The numbers that follow are not calculations or measurements: all are machine-learned estimates of what the specified method would give. Some random noise has been added.

Using ML-estimated r2SCAN+rVV10, we find that the relaxed work of separation for Ni(111) in contact with zircon-type ZrSiO4(101) across an interface containing an amount of C equivalent to 0.45 ML (remark: this method failed a lab check: a work of adhesion's change between two substrates) is 1.26 J/m2.
Note that the ML-estimated r2SCAN segregation energy per atom (most stable interface position minus a position inside the semiconductor) for one F atom in an interstitial position at the buried interface of amorphous Zr0.6Tm0.4O1.54N0.17-covered Si(001) (remark: an idealized interface; a learned potential made the glass) is -3.4 eV.
In the ML-estimated r2SCAN description of interstitial Ta at the plane of contact between MoN and Si(001) (remark: an idealized interface), the segregation energy (energy change on moving the dopant from inside the semiconductor to its most stable interface site) is about -2.6 eV.
[ML-estimated HSE06] The defect-pair binding energy (all species neutral, positive for attraction) for silicon containing an interstitial Al atom and Pt at an interstitial site as nearest neighbours is about 1.03 eV.
ML-estimated r2SCAN puts the interface segregation energy (referenced to the dopant inside the semiconductor, negative if the best interface site attracts it) for substitutional Ga at the SiGe(001) face beneath a layer of Hf (hcp) (remark: an idealized interface) at -0.5 eV.
The ML-estimated r2SCAN segregation energy (dopant energy at the best interface site minus that inside the semiconductor) for interstitial O at the interface of Si(111) with an overlayer of LaCu2 (relaxed from COD 1524225) (remark: an idealized interface) is about -1.9 eV.
Turning to a single Fe interstitial at the boundary between Si(111) and a film of TiNi2Ga (relaxed from COD 1522461) (remark: an idealized interface), the ML-estimated r2SCAN interface segregation energy (referenced to the dopant inside the semiconductor, negative if the best interface site attracts it) amounts to about -0.77 eV.
Based on ML-estimated r2SCAN, the film-substrate work of separation (including relaxation, with the impurity remaining on the surface where it is more stable) for the Al3Sc(111)-on-SiO2(001) (α-cristobalite structure) interface carrying N impurities at 8.3e14 cm⁻² (remark: not checked against measurements) is estimated at about 2.1 J/m².
Turning to In(101) on B-ended VB2(0001) (aluminium diboride structure) with a sheet density of 1.3e15 Zr atoms per cm² where the two meet (remark: this method has passed no lab check, and failed one on pairs that react), the ML-estimated r2SCAN+rVV10 relaxed separation work (lower of the values for leaving the impurity on the film or on the substrate) amounts to about 3.0 J/m².
Based on ML-estimated HSE06, the cluster binding energy (isolated neutral vacancy and dopants minus the neutral cluster) for a vacancy with one Ge and two N on neighbouring lattice sites in Si is estimated at 5.34 eV.
The binding energy (neutral pair relative to its separate neutral parts, positive if bound) that ML-estimated HSE06 assigns to the nearest-neighbour pair of the Mn-on-Hf substitution and interstitial Ni in polar orthorhombic HfO2 is 5.9 eV.
For a system consisting of the nearest-neighbour pair of an interstitial H atom and the Hf_i defect in silicon, the ML-estimated HSE06 neutral binding energy (referenced to the two isolated neutral defects, positive if pairing is favoured) is about 1.4 eV.
Question: For the 1NN complex of Si on the O sublattice with a single Au interstitial in In2O3 (Ia-3), what is the neutral binding energy (referenced to the two isolated neutral defects, positive if pairing is favoured) in ML-estimated HSE06? Answer: about 1.7 eV.
ML-estimated HSE06 | the first-neighbour pair formed by Sn substituting for W and an extra vanadium atom on the monolayer in monolayer WSe2 | neutral complex binding energy | 3.1 eV
According to ML-estimated r2SCAN, the energy of segregation (dopant at the optimal interface site minus dopant in the semiconductor) for the Mn interstitial located at the Ge(001)/Ca5Ge3 boundary (remark: an idealized interface) equals -1.75 eV.
